amorphous Sb20Ge11Se64S5 | ML-r2SCAN+rVV10 (remark: a learned potential made the glass) | formation energy -0.14 eV/atom
amorphous hafnium aluminum oxynitride (Hf0.63Al0.37O0.907N0.605) | ML-r2SCAN+rVV10 (remark: a learned potential made the glass) | formation energy -2.71 eV/atom
amorphous Si0.57La0.36Ti0.07O1.82 | ML-r2SCAN+rVV10 (remark: a learned potential made the glass) | formation energy -3.31 eV/atom
amorphous Te0.44Al0.38Se0.18 | ML-r2SCAN+rVV10 (remark: a learned potential made the glass) | formation energy -0.49 eV/atom
amorphous Mo0.46Ba0.35Y0.19 | ML-DFT (r2SCAN) (remark: a learned potential made the glass) | formation energy 0.22 eV/atom
amorphous Si0.77H0.12Zr0.08O0.03 (density 1.943 g/cm³) | ML-r2SCAN+rVV10 (remark: a learned potential made the glass) | formation energy 0.02 eV/atom
amorphous TiHfSiOx (Ti:Hf:Si = 42:36:22) | ML-r2SCAN+rVV10 (remark: a learned potential made the glass) | formation energy -3.36 eV/atom
amorphous silicon-boron-nitrogen (16 at.% Si, 57 at.% B and 27 at.% N, density 2.249 g/cm³) | ML-r2SCAN+rVV10 (remark: a learned potential made the glass) | formation energy -0.29 eV/atom
amorphous In71Nb29 oxide | ML-r2SCAN+rVV10 (remark: a learned potential made the glass) | formation energy -2.19 eV/atom
amorphous Ti0.51P0.49O2.24 | ML-r2SCAN+rVV10 (remark: a learned potential made the glass) | formation energy -2.85 eV/atom
amorphous silicon boron oxynitride (Si0.88B0.12O1.689N0.167) | ML-r2SCAN+rVV10 (remark: a learned potential made the glass) | formation energy -2.71 eV/atom
amorphous Fe0.71B0.13Nb0.09Cr0.07 | ML-DFT (r2SCAN) (remark: a learned potential made the glass) | formation energy 0.12 eV/atom
amorphous S62Y29Ga9 oxide | ML-r2SCAN+rVV10 (remark: a learned potential made the glass) | formation energy -2.46 eV/atom
amorphous H0.63O0.37 (density 1.858 g/cm³) | ML-r2SCAN+rVV10 (remark: a learned potential made the glass) | formation energy -1.14 eV/atom
amorphous Ni0.64Sn0.36 | ML-DFT (r2SCAN) (remark: a learned potential made the glass) | formation energy -0.03 eV/atom
amorphous Se0.46W0.32As0.22 | ML-r2SCAN+rVV10 (remark: a learned potential made the glass) | formation energy -0.27 eV/atom
amorphous La63Si37 oxide | ML-r2SCAN+rVV10 (remark: a learned potential made the glass) | formation energy -3.53 eV/atom
amorphous Y0.44Te0.35As0.21 | ML-r2SCAN+rVV10 (remark: a learned potential made the glass) | formation energy -1.23 eV/atom
amorphous Co0.54Hf0.33Sc0.13 | ML-DFT (r2SCAN) (remark: a learned potential made the glass) | formation energy -0.13 eV/atom
amorphous S0.61Te0.2Pb0.19 | ML-r2SCAN+rVV10 (remark: a learned potential made the glass) | formation energy -0.04 eV/atom
amorphous Zn0.68In0.24W0.08O1.28 | ML-r2SCAN+rVV10 (remark: a learned potential made the glass) | formation energy -1.71 eV/atom
amorphous zirconium yttrium germanium oxynitride (Zr0.37Y0.34Ge0.29O0.896N0.623) | ML-r2SCAN+rVV10 (remark: a learned potential made the glass) | formation energy -2.42 eV/atom
amorphous Te0.5B0.26Ga0.2Si0.04 | ML-r2SCAN+rVV10 (remark: a learned potential made the glass) | formation energy -0.09 eV/atom
amorphous Hf0.38Ta0.27Al0.25Zr0.1O2.01 | ML-r2SCAN+rVV10 (remark: a learned potential made the glass) | formation energy -3.40 eV/atom